Estimates for ideal, clean interfaces

Within ML-estimated r2SCAN+rVV10, Pnma Cr3C(010) on Im-3m V(110) is found to have an interface separation energy of 5.8 J m⁻². a film of hexagonal Ru(0001) on CrB-type NiB(111) was studied in ML-estimated r2SCAN+rVV10, where its interface separation energy equals 4.5 J m⁻². I41md TaAs(001) on P4/nmm PbBrF(001) was studied in ML-estimated r2SCAN+rVV10 (remark: this method failed a lab check: work of separation), where its interface separation energy equals 1.6 J m⁻². Within ML-estimated r2SCAN+rVV10, a film of hexagonal Ru7B3(0001) on cubic Rb2SnCl6(111) (remark: this method failed a lab check: work of separation) is found to have an interface separation energy of 1.3 J m⁻². a film of cubic TiRu(100) on β′-NbRu(101) was studied in ML-estimated r2SCAN+rVV10, where its interface separation energy equals 5.1 J m⁻². Within ML-estimated r2SCAN+rVV10, a film of orthorhombic Nb3B4(001) on orthorhombic CaTiO3(100) (remark: this method failed a lab check: work of separation) is found to have an interface separation energy of 2.5 J m⁻². Within ML-estimated r2SCAN+rVV10, a film of cubic SrMg(110) on hexagonal LiPd(10-10) is found to have an interface separation energy of 2.4 J m⁻². Within ML-estimated r2SCAN+rVV10, a film of orthorhombic Pt3Ge2(001) on hexagonal Pt2Si3(10-10) is found to have an interface separation energy of 2 J m⁻². Within ML-estimated r2SCAN+rVV10, a film of CsCl-type SmRh(110) on cubic YIr2(110) is found to have an interface separation energy of 3.5 J m⁻². Fm-3m LaS(100) on P-6m2 WN(0001) was studied in ML-estimated r2SCAN+rVV10, where its interface separation energy equals 4 J m⁻². Within ML-estimated r2SCAN+rVV10, a film of cubic SrTe(100) on rhombohedral Sr2NBr(0001) is found to have an interface separation energy of 0.2 J m⁻². Within ML-estimated r2SCAN+rVV10, a film of rhombohedral KErTe2(10-11) on hexagonal SrAgP(10-10) is found to have an interface separation energy of 0.8 J m⁻².